{"compound": "PdRb2F6", "space_group": "#225", "system": "H(i) center", "method": "ML-hybrid DFT (HSE06)", "remark": "further charges may be stable", "transition level above valence band (0/-1) [eV]": 3.8}
{"compound": "indium fluoride", "space_group": "#167", "system": "Zn(In) center", "method": "ML-hybrid DFT (HSE06)", "remark": "further charges may be stable", "transition level above valence band (0/-1) [eV]": 1.6}
{"compound": "strontium oxide", "space_group": "#225", "system": "Li(Sr) center", "method": "ML-DD-RSH-CAM", "remark": "further charges may be stable", "transition level above valence band (0/-1) [eV]": 1.9}
{"compound": "CdSiN2", "space_group": "#122", "system": "Al(Si) center", "method": "ML-hybrid DFT (HSE06)", "remark": "further charges may be stable", "transition level above valence band (0/-1) [eV]": 0.5}
{"compound": "lanthanum dititanate", "space_group": "#227", "system": "v(O) center", "method": "ML-hybrid DFT (HSE06)", "remark": "further charges may be stable", "transition level above valence band (0/-1) [eV]": 3.9}
{"compound": "BN", "space_group": "P63/mmc", "system": "C on N's site", "method": "ML-r2SCAN+rVV10 with HSE06 band edges", "remark": "further charges may be stable", "transition level above valence band (0/-1) [eV]": 2.4}
{"compound": "tungsten disulfide", "space_group": "#160", "system": "vanadium substitutional on tungsten", "method": "ML-r2SCAN+rVV10 with HSE06 band edges", "remark": "further charges may be stable", "transition level above valence band (0/-1) [eV]": 0.1}
{"compound": "aluminum sulfide", "space_group": "#9", "system": "Ge(Al) center", "method": "ML-hybrid DFT (HSE06)", "remark": "further charges may be stable", "transition level above valence band (0/-1) [eV]": 2.1}